Machine-learning estimates, not calculations

Task: estimate the ML-predicted r2SCAN+rVV10 result for Fd-3m Bi2Ir2O7(111) on Fd-3m LiZn(111).
Answer: work of separation 2.39 J/m²

Q: What does ML-predicted r2SCAN+rVV10 give for the Ta2C(01-11)/C-type Pr2O3(110) interface (remark: this method failed a lab check: work of separation)?
A: The work of separation is 1.87 J/m².

Q: What does ML-predicted r2SCAN+rVV10 give for the RhTe(10-10)/Cu2ZnGeSe4(101) interface (remark: this method failed a lab check: work of separation)?
A: The work of separation is 0.67 J/m².

Q: What does ML-predicted r2SCAN+rVV10 give for P63/mmc Ru(0001) on Pm-3m LaZn(111)?
A: The work of separation is 3.28 J/m².

Task: estimate the ML-predicted r2SCAN+rVV10 result for the Nb5N6(0001)/YAg(111) interface.
Answer: work of separation 3.3 J/m²

Q: What does ML-predicted r2SCAN+rVV10 give for the SrY2O4(100)/BaHBr(001) interface?
A: The work of separation is 0.3 J/m².

Q: What does ML-predicted r2SCAN+rVV10 give for the GeSe(100)/RbLaSe2(10-14) interface?
A: The work of separation is 0.47 J/m².

Q: What does ML-predicted r2SCAN+rVV10 give for the Ge(100)/Bi2O2Se(112) interface?
A: The work of separation is 0.9 J/m².

Q: What does ML-predicted r2SCAN+rVV10 give for the Zr5Al3C(0001)/Ti3AlC2(0001) interface?
A: The work of separation is 3.89 J/m².

Task: estimate the ML-predicted r2SCAN+rVV10 result for the ZrIr3(110)/VNi3(001) interface.
Answer: work of separation 5.54 J/m²

Q: What does ML-predicted r2SCAN+rVV10 give for the Pt6Si5(001)/Li2Se(111) interface (remark: this method failed a lab check: work of separation)?
A: The work of separation is 0.84 J/m².

Task: estimate the ML-predicted r2SCAN+rVV10 result for C2/m Ga2O3(100) on C2/m SrBi2O4(100).
Answer: work of separation 0.38 J/m²

Q: What does ML-predicted r2SCAN+rVV10 give for the Nb(110)/RuO2(100) interface?
A: The work of separation is 5.04 J/m².

Task: estimate the ML-predicted r2SCAN+rVV10 result for the interface between Au(111) and ScB2(10−11) (aluminium diboride structure) (remark: this method has passed no lab check, and failed one on pairs that react).
Answer: work of separation 2.69 J/m²

Task: estimate the ML-predicted r2SCAN+rVV10 result for I41md NbAs(101) on Fd-3m TiW(111) [bcc (111)].
Answer: work of separation 3.6 J/m²

Q: What does ML-predicted r2SCAN+rVV10 give for the Pb(111)/HfSi2(010) interface?
A: The work of separation is 1.99 J/m².